Properties predicted by machine learning for materials that may not exist (not simulated directly).

We ran ML-r²SCAN+rVV10 on a-HfO2–Ta2O5–Al2O3–TiO2 (72.4 mol% HfO2, 18.4 mol% Ta2O5, 4.3 mol% Al2O3, 4.9 mol% TiO2) (remark: a learned potential made the glass) and found that its energy of formation ΔE_f is -3.46 eV per atom.

When the interface between PtCoO2 and Ge(111) is calculated with ML-r²SCAN with HSE06 band edges (remark: this method failed a lab check), the electron Schottky barrier is 0.36 eV.

We ran ML-HSE06+D3 on SbPTeSeS (No. 14) and found that its E_form is -0.10 eV per atom.

We ran an ML model of the study of a defect (r²SCAN+rVV10, against HSE06's band edges) on S-site F in ordered Cd0.4Zn0.6Se0.6S0.4 (No. 36) (remark: further charges may be stable) and found that its defect formation energy (DFE) with E_F at the center of the band gap, under defect-favoring growth conditions is 0.76 eV.

We ran ML-r²SCAN on amorphous Al75Ta25 oxide (remark: a learned potential made the glass) and found that its static relative permittivity is 10.9.

We ran ML-HSE06 on Se vacancy in Mg2CdSb6Se6S6 (R3m) (remark: further charges may be stable) and found that its (+/0) charge transition level above the VBM is 0.81 eV.

We ran ML-r²SCAN+rVV10 on bilayer Mn3O2Te6 (remark: this method failed a lab check) and found that its separation work is 0.399 J/m².

We ran ML-r²SCAN on a neutral O vacancy defect in LaMg2GaO5 (No. 14) (O-rich) and found that its formation energy E_f is 4.87 eV.

When Mn9Ni3Ge8 (P4/mbm) is calculated with ML-r²SCAN+rVV10, from the Fermi surface, the average plasma frequency ω_p is 2.47 eV.

When crystalline MoAlC2 on a-Al2O3 is calculated with ML-r²SCAN (remark: a learned potential made the glass), the work of adhesion W_ad for rigid separation is 2.01 J/m².

We ran ML-r²SCAN+rVV10 with HSE06 band edges on cubic CdSe(110) covered by B2 HoRh(110), lattice match 2 (remark: this method failed a lab check; 4f levels left out) and found that its electron Schottky barrier is -0.39 eV.

We ran an ML model of a dielectric-dependent hybrid+SOC on the interface of NaNbO3 with YAl0.75Sc0.25O3 (substrate: SrTiO3(001)) (remark: this method failed a lab check) and found that its ΔE_v (first layer relative to the second layer) is 0.09 eV.

When ZnSb2S4 (No. 111) is calculated with ML-r²SCAN, the m_h is 1.02 m_0.

We ran ML-r²SCAN and r²SCAN+rVV10 on ordered W0.5Mo0.5Te0.5Se1.5 (No. 4) and found that its low-frequency dielectric constant is 13.5.

We ran ML-r²SCAN on LiGaNbN3 (No. 4) and found that its shear elastic modulus is 55 GPa.

When tetragonal Bi2O2Se(112) with an orthorhombic RuB2(110) overlayer is calculated with ML-r²SCAN+rVV10 (remark: this method failed a lab check), the interface separation energy is 1.49 J/m².